Estimated by a model fitted to DFT

cubic ZnS (110) on cubic CsBr (110) by ML-estimated r2SCAN+rVV10 -> work of separation 0.3 J m⁻²
cubic Mo3Ga (110) on rhombohedral AlF3 (01-12) by ML-estimated r2SCAN+rVV10 (remark: this method failed a lab check: work of separation) -> work of separation 0.8 J m⁻²
cubic CsAu (110) on monoclinic BaBiO3 (111) by ML-estimated r2SCAN+rVV10 -> work of separation 0.7 J m⁻²
cubic PbTe (100) on tetragonal CuPN2 (101) by ML-estimated r2SCAN+rVV10 -> work of separation 1.6 J m⁻²
CoSi (110) (FeSi structure)/Ru (0001) interface by ML-estimated r2SCAN+rVV10 (remark: this method has passed no lab check, and failed one on pairs that react) -> work of separation 4.1 J m⁻²
cubic NaBr (100) on cubic ScF3 (100) by ML-estimated r2SCAN+rVV10 -> work of separation 0.5 J m⁻²
monoclinic Ni5Ge3 (110) on hexagonal CrSb (0001) by ML-estimated r2SCAN+rVV10 -> work of separation 2.6 J m⁻²
Ccce AuSn4(010) on Pa-3 RuTe2(100) by ML-estimated r2SCAN+rVV10 (remark: this method failed a lab check: work of separation) -> work of separation 0.9 J m⁻²
tetragonal La2BiO2 (101) on cubic Ge (110) by ML-estimated r2SCAN+rVV10 (remark: this method failed a lab check: work of separation) -> work of separation 1.3 J m⁻²
Fm-3m Ir(110) on I41md NbAs(001) by ML-estimated r2SCAN+rVV10 -> work of separation 5.6 J m⁻²
cubic Nb (110) on orthorhombic Ca3AsN (100) by ML-estimated r2SCAN+rVV10 (remark: this method failed a lab check: work of separation) -> work of separation 1.5 J m⁻²
cubic ScPt3 (100) on tetragonal BaWO4 (001) by ML-estimated r2SCAN+rVV10 (remark: this method failed a lab check: work of separation) -> work of separation 1.4 J m⁻²
P6/mmm ThNi2(10-10) on Ibam Ba2ZnSb2(110) by ML-estimated r2SCAN+rVV10 (remark: this method failed a lab check: work of separation) -> work of separation 1.6 J m⁻²
orthorhombic Zr2Se (100) on orthorhombic Ba2ZnBi2 (011) by ML-estimated r2SCAN+rVV10 (remark: this method failed a lab check: work of separation) -> work of separation 1.1 J m⁻²
hexagonal WC (10-10) on cubic NbRuSb (100) by ML-estimated r2SCAN+rVV10 (remark: this method failed a lab check: work of separation) -> work of separation 3.3 J m⁻²
P63/mmc TiSe(10-10) on Pnnm CaBr2(100) by ML-estimated r2SCAN+rVV10 (remark: this method failed a lab check: work of separation) -> work of separation 0.3 J m⁻²